Estimated by a model fitted to DFT

Compound & Functional & Remark & Result \\
\hline
PtGe$_2$ (010)/SnS (100) junction & ML-r2SCAN+rVV10 & this method failed a lab check: work of separation & separation work 0.64 J m⁻² \\
BaNbO$_3$ (100)/PtO$_2$ (110) junction & ML-r2SCAN+rVV10 & this method failed a lab check: work of separation & separation work 3.57 J m⁻² \\
Cu$_3$VS$_4$ (110)/ZrS$_3$ (001) junction & ML-r2SCAN+rVV10 & - & separation work 0.58 J m⁻² \\
Ce (111) in contact with Sr-terminated SrZrO$_3$ (101) (orthorhombic perovskite type) & ML-r2SCAN+rVV10 & this method failed a lab check: a work of adhesion's change between two substrates & ideal work of separation (W$_{sep}$) 1.27 J m⁻² \\
SiO$_2$ (001) [P4$_1$2$_1$2]/SrTe (100) junction & ML-r2SCAN+rVV10 & - & separation work 1.58 J m⁻² \\
β-Co (100)/hexagonal YSi$_2$ (10$\bar{1}$0) junction & ML-r2SCAN+rVV10 & - & separation work 3.77 J m⁻² \\
AuSn (0001)/RbHoO$_2$ (10$\bar{1}$4) junction & ML-r2SCAN+rVV10 & this method failed a lab check: work of separation & separation work 0.8 J m⁻² \\
SrHg (100)/LaGa$_2$ (10$\bar{1}$1) junction & ML-r2SCAN+rVV10 & - & separation work 1.66 J m⁻² \\
Na (110)/B$_6$P (10$\bar{1}$1) junction & ML-r2SCAN+rVV10 & this method failed a lab check: work of separation & separation work 1.76 J m⁻² \\
PtSn (10$\bar{1}$0)/K$_2$PdCl$_4$ (100) junction & ML-r2SCAN+rVV10 & this method failed a lab check: work of separation & separation work 0.36 J m⁻² \\
cubic CdS (110)/CuGaSe$_2$ (101) junction & ML-r2SCAN+rVV10 & - & separation work 0.54 J m⁻² \\
Fd-3m Bi2Ir2O7(100) on R-3m BaTiF6(10-10) & ML-r2SCAN+rVV10 & this method failed a lab check: work of separation & separation work 0.47 J m⁻² \\
PtSb (10$\bar{1}$0)/Mg (0001) junction & ML-r2SCAN+rVV10 & - & separation work 1.44 J m⁻² \\
P63/mmc Mg(0001) on Cmm2 V2MoO8(010) & ML-r2SCAN+rVV10 & this method failed a lab check: work of separation & separation work 3.01 J m⁻² \\
Ta$_2$C (10$\bar{1}$0)/FeNi (100) junction & ML-r2SCAN+rVV10 & - & separation work 4.92 J m⁻² \\
YAg (110)/BaPbO$_3$ (100) junction & ML-r2SCAN+rVV10 & this method failed a lab check: work of separation & separation work 4.91 J m⁻² \\
YbSi$_2$ (10$\bar{1}$1)/LaZn (100) junction & ML-r2SCAN+rVV10 & - & separation work 2.04 J m⁻² \\
Mg (0001) in contact with B-terminated AlB$_2$ (0001) (aluminium diboride type) & ML-r2SCAN+rVV10 & this method has passed no lab check, and failed one on pairs that react & ideal work of separation (W$_{sep}$) 2.87 J m⁻² \\
CoAl (110)/Ti$_3$Se$_4$ (10$\bar{1}$0) junction & ML-r2SCAN+rVV10 & - & separation work 1.67 J m⁻² \\
ErMg (110)/CaMg$_2$Bi$_2$ (0001) junction & ML-r2SCAN+rVV10 & this method failed a lab check: work of separation & separation work 1.34 J m⁻² \\
Na (110) in contact with TiSi (210) (FeB type) & ML-r2SCAN+rVV10 & this method has passed no lab check, and failed one on pairs that react & ideal work of separation (W$_{sep}$) 1.11 J m⁻² \\
Cmc21 BaZnF4(010) on Fm-3m GeTe(100) & ML-r2SCAN+rVV10 & - & separation work 0.33 J m⁻² \\
ThRh$_3$ (111)/SrAg$_5$ (0001) junction & ML-r2SCAN+rVV10 & - & separation work 2.58 J m⁻² \\
Tm (10$\bar{1}$0)/body-centered cubic W (100) junction & ML-r2SCAN+rVV10 & - & separation work 3.91 J m⁻² \\
P-3m1 Ni2In3(01-11) on Cmcm SnSe(010) & ML-r2SCAN+rVV10 & this method failed a lab check: work of separation & separation work 0.9 J m⁻² \\
MnPd (001)/PbZrO$_3$ (001) junction & ML-r2SCAN+rVV10 & this method failed a lab check: work of separation & separation work 1.64 J m⁻² \\
I41md TaAs(103) on R-3m PtTe(0001) & ML-r2SCAN+rVV10 & - & separation work 0.67 J m⁻² \\
Pt (100)/PbS (110) junction & ML-r2SCAN+rVV10 & this method failed a lab check: work of separation & separation work 1.89 J m⁻² \\
trigonal SiO$_2$ (01$\bar{1}$1)/NaH (100) junction & ML-r2SCAN+rVV10 & - & separation work 1.98 J m⁻² \\
Ta$_5$Si$_3$ (110)/rhombohedral Al$_2$O$_3$ (01$\bar{1}$2) junction & ML-r2SCAN+rVV10 & this method failed a lab check: work of separation & separation work 2.39 J m⁻² \\
CrSb (10$\bar{1}$0)/SrRuO$_3$ (010) junction & ML-r2SCAN+rVV10 & - & separation work 2.28 J m⁻² \\
Os (10$\bar{1}$1)/Mg$_2$Sn (111) junction & ML-r2SCAN+rVV10 & this method failed a lab check: work of separation & separation work 2.49 J m⁻² \\